ML-r2SCAN with HSE06 band edges predicts that a LaPb3 contact to GaN(0001) (remark: this method failed a lab check) has a barrier height Φ_Bn of 0.98 eV.

ML-r2SCAN with HSE06 band edges gives a PtAl2 contact to 3C-SiC(001) (remark: this method failed a lab check) a barrier height Φ_Bn of 0.72 eV.

ML-r2SCAN with HSE06 band edges predicts that a Ti2N contact to GaN(10-10) (remark: this method failed a lab check) has a barrier height Φ_Bn of 0.77 eV.

ML-r2SCAN with HSE06 band edges gives TiN on 4H-SiC(0001) (remark: this method failed a lab check) a barrier height Φ_Bn of 1.67 eV.

ML-r2SCAN with HSE06 band edges gives MgY on InAlP2(110) (remark: this method failed a lab check) a barrier height Φ_Bn of 0.86 eV.

ML-r2SCAN with HSE06 band edges predicts that a Ta5Si3 contact to H-terminated diamond(110) (remark: this method failed a lab check) has a barrier height Φ_Bn of 4.91 eV.

ML-r2SCAN with HSE06 band edges predicts that a ZrCu5 contact to ZnSe(001) (remark: this method failed a lab check) has a barrier height Φ_Bn of 0.95 eV.

ML-r2SCAN with HSE06 band edges gives a TiZn2 contact to 6H-SiC(0001) (remark: this method failed a lab check) a barrier height Φ_Bn of 0.72 eV.

ML-r2SCAN with HSE06 band edges predicts that a BePd contact to Ge(001) (remark: this method failed a lab check) has a barrier height Φ_Bn of 0.61 eV.

ML-r2SCAN with HSE06 band edges predicts that a Lu contact to diamond(110) (remark: this method failed a lab check) has a barrier height Φ_Bn of 4.31 eV.

ML-r2SCAN with HSE06 band edges gives a ScP contact to AlGaN2(0001) (remark: this method failed a lab check) a barrier height Φ_Bn of 1.89 eV.

ML-r2SCAN with HSE06 band edges predicts that a RuB2 contact to ZnO(0001) (remark: this method failed a lab check) has a barrier height Φ_Bn of -0.71 eV.

ML-r2SCAN with HSE06 band edges predicts that a V4As3 contact to GaSb(001) (remark: this method failed a lab check) has a barrier height Φ_Bn of 0.55 eV.

ML-r2SCAN with HSE06 band edges predicts that a Pt3Si contact to α-Ga2O3(0001) (remark: this method failed a lab check) has a barrier height Φ_Bn of 1.11 eV.

ML-r2SCAN with HSE06 band edges gives Ta3Sb on β-Ga2O3(001) (remark: this method failed a lab check) a barrier height Φ_Bn of 0.14 eV.

ML-r2SCAN with HSE06 band edges predicts that a ZrVSi contact to AlGaN2(0001) (remark: this method failed a lab check) has a barrier height Φ_Bn of 0.90 eV.

ML-r2SCAN with HSE06 band edges gives Nb on c-BN(110) (remark: this method failed a lab check) a barrier height Φ_Bn of 3.11 eV.

ML-r2SCAN with HSE06 band edges gives a HfPd3 contact to c-BN(110) (remark: this method failed a lab check) a barrier height Φ_Bn of 2.78 eV.

ML-r2SCAN with HSE06 band edges predicts that Ti3Au on N-terminated diamond(110) (remark: this method failed a lab check) has a barrier height Φ_Bn of 2.71 eV.

ML-r2SCAN with HSE06 band edges gives a RuZn3 contact to N-terminated diamond(001) (remark: this method failed a lab check) a barrier height Φ_Bn of 3.39 eV.

ML-r2SCAN with HSE06 band edges predicts that a ZrPd3 contact to GaN(000-1) (remark: this method failed a lab check) has a barrier height Φ_Bn of 0.97 eV.

ML-r2SCAN with HSE06 band edges predicts that ZrB2 on Ge(001) (remark: this method failed a lab check) has a barrier height Φ_Bn of 0.52 eV.

ML-r2SCAN with HSE06 band edges gives a TaRh3 contact to InGaP2(001) (remark: this method failed a lab check) a barrier height Φ_Bn of 0.80 eV.

ML-r2SCAN with HSE06 band edges gives a Pt2Te3 contact to InAlP2(110) (remark: this method failed a lab check) a barrier height Φ_Bn of 1.33 eV.

ML-r2SCAN with HSE06 band edges gives an Au3Cu contact to Si(110), with interfacial In (remark: this method failed a lab check) a barrier height Φ_Bn of 0.69 eV.

ML-r2SCAN with HSE06 band edges gives a Re contact to ZnO(0001) (remark: this method failed a lab check) a barrier height Φ_Bn of -0.23 eV.

ML-r2SCAN with HSE06 band edges gives ZrGa on diamond(111) (remark: this method failed a lab check) a barrier height Φ_Bn of 4.02 eV.

ML-r2SCAN with HSE06 band edges predicts that a Sc3Si5 contact to N-terminated diamond(110) (remark: this method failed a lab check) has a barrier height Φ_Bn of 2.43 eV.

ML-r2SCAN with HSE06 band edges gives RuSb on AlGaN2(0001) (remark: this method failed a lab check) a barrier height Φ_Bn of 1.11 eV.

ML-r2SCAN with HSE06 band edges gives a FeGe contact to Si(001) (remark: this method failed a lab check) a barrier height Φ_Bn of 0.47 eV.

ML-r2SCAN with HSE06 band edges gives a Pd3Sn contact to AlGaN2(0001) (remark: this method failed a lab check) a barrier height Φ_Bn of 1.90 eV.

ML-r2SCAN with HSE06 band edges gives a RhSi contact to InAlP2(001) (remark: this method failed a lab check) a barrier height Φ_Bn of 1.21 eV.